Estimated by a model fitted to DFT

Compound; Theory; Work of separation [J/m2]
Fm-3m CaS(100) on P-3m1 CaZn2As2(10-11); surrogate r²SCAN+rVV10; 0.83